ML-r2SCAN meta-GGA predicts that AlLu in contact with a-HfO2 (remark: a learned potential made the glass; this method failed a lab check) has an eWF of 3.35 eV.
ML-r2SCAN meta-GGA gives crystalline Ti3YN4 in contact with a-Al2O3, interfacial oxygen 7 nm⁻² (remark: a learned potential made the glass; this method failed a lab check) an eWF of 5.42 eV.
ML-r2SCAN meta-GGA gives crystalline Au3Cu in contact with a-ZrO2 (remark: a learned potential made the glass; this method failed a lab check) an eWF of 4.76 eV.
ML-r2SCAN meta-GGA gives crystalline Ta3Hf in contact with a-Al2O3, interfacial oxygen 7 nm⁻² (remark: a learned potential made the glass; this method failed a lab check) an eWF of 3.77 eV.
ML-r2SCAN meta-GGA predicts that crystalline Si3W in contact with a-ZrO2 (remark: a learned potential made the glass; this method failed a lab check) has an eWF of 3.90 eV.
ML-r2SCAN meta-GGA predicts that VRe in contact with a-SiO2 (remark: a learned potential made the glass; this method failed a lab check) has an eWF of 4.06 eV.
ML-r2SCAN meta-GGA gives CdNb in contact with a-SiO2 (remark: a learned potential made the glass; this method failed a lab check) an eWF of 3.79 eV.
ML-r2SCAN meta-GGA gives NbTa on amorphous HfO2 (remark: a learned potential made the glass; this method failed a lab check) an eWF of 3.74 eV.
ML-r2SCAN meta-GGA predicts that TiPt in contact with a-Al2O3 (remark: a learned potential made the glass; this method failed a lab check) has an eWF of 4.06 eV.
ML-r2SCAN meta-GGA predicts that TiSi3 on amorphous HfSiO4 (remark: a learned potential made the glass; this method failed a lab check) has an eWF of 4.26 eV.
ML-r2SCAN meta-GGA gives InCa in contact with a-HfO2 (remark: a learned potential made the glass; this method failed a lab check) an eWF of 3.27 eV.
ML-r2SCAN meta-GGA gives crystalline Ti3Ir on amorphous Al2O3 (remark: a learned potential made the glass; this method failed a lab check) an eWF of 3.89 eV.